Surrogate-model predictions for real and hypothetical materials (not simulated directly):

When TaCo2Zn [P-31m] is calculated with ML-r2SCAN meta-GGA, the CIE 1976 lightness is 77.3.

We ran ML-DD-RSH-CAM on the point defect N_i in CaCN2 (calcium cyanamide) [P1] (remark: further charges may be stable) and found that its transition level ε(+/0) measured down from the CBM is 3.85 eV.

When Sr6Ag2Au [P21/c] is calculated with ML-r2SCAN meta-GGA, the atomic volume is 40.3 Å³ per atom.

When HfCu5Al6 [Cmmm] is calculated with ML-r2SCAN meta-GGA, the reflectance at 650 nm is 62.2 %.

When C18H20N2O6Se2 [P-1] is calculated with ML-r2SCAN+rVV10 shifted to the HSE06 gap, the index of refraction at 589 nm is 1.90.

We ran ML-r2SCAN+rVV10 on Imma BaAg2(011) on P63/mmc PtSn(10-10) and found that its contact potential difference V_CPD is -2.24 eV.

We ran ML-r2SCAN+rVV10 on cubic ZrO2(111) on top of orthorhombic Si2CN4(100) and found that its interface dipole is -1.09 eV.

We ran ML-r2SCAN meta-GGA on AuSb2O6 [P21/c] and found that its reflectance at 450 nm is 13.8 %.

We ran ML-r2SCAN meta-GGA on Mg3Zn2Co10Ge5 [Amm2] and found that its modulus of elasticity in tension is 190 GPa.

We ran ML-r2SCAN meta-GGA on Y2Rh2Ti [C2/c] and found that its second-order elastic constant C13 is 87 GPa.

When Mg2Pd4Pt2P [I4/mmm] is calculated with ML-r2SCAN meta-GGA, the width of the largest phonon bandgap is 85 cm^-1.

When Te3SeO8 [P-1] is calculated with ML-r2SCAN+rVV10 and r2SCAN, the total IR intensity is 11762 km/mol.

We ran ML-r2SCAN meta-GGA on VPd14Cu [R-3] and found that its Drude plasma energy (maximum over directions) is 3.89 eV.

We ran ML-r2SCAN meta-GGA on Li3OAt [Pm-3m] (absolute temperature 300 K) and found that its coherence contribution to lattice thermal conductivity in percent is 5.8.

When Ca2ThV3Pt9 [P-43m] is calculated with ML-r2SCAN meta-GGA (remark: probably metallic, and in good metals electrons carry most of the heat), the κ_min is 0.726 W m⁻¹ K⁻¹.

When the point defect B_Si in CdSiN2 [Pna21] is calculated with ML-r2SCAN, against HSE06's band edges, the deepest defect level measured from the nearest band edge is 0.98 eV.

When CuAlPtTe4 [I-4] is calculated with ML-r2SCAN+rVV10, the vib. free energy (50 K) is 25.0 meV/atom.

When a cubic RbBr(100)/rhombohedral Sb2TeSe2(0001) stack is calculated with ML-r2SCAN+rVV10 with HSE06 band edges, the conduction band offset ΔEc (positive if lower in Sb2TeSe2) is 3.24 eV.

When Cu3CaTi4O12 [Im-3] (at 300 K) is calculated with ML-r2SCAN meta-GGA, the lattice thermal conductivity (kL) is 5.3 W m⁻¹ K⁻¹.

We ran ML-r2SCAN meta-GGA on ordered Ge0.0625Si0.9375 [P1] and found that its maximum e31,f of a clamped film is 0.0235 C m⁻².

When an AlSb0.375As0.625/In0.875Al0.125P0.4375Sb0.5625 heterostructure (substrate: In0.375Al0.625As(001)) is calculated with ML-HSE06 + spin-orbit coupling, the predicted band gap of In0.875Al0.125P0.4375Sb0.5625 is 0.619 eV.

We ran ML-r2SCAN meta-GGA on AlSi3 [R3m] and found that its modulus of elasticity in tension is 119 GPa.

When Ta3Ti5GeIr2 [P4/mbm] is calculated with ML-r2SCAN meta-GGA, the worst-axis ρ0λ is 25.8 ×10⁻¹⁶ Ω m².

When Cu2MnSnSe2S2 [P-1] is calculated with ML-r2SCAN+rVV10, the net magnetization is 0.000 μB per atom.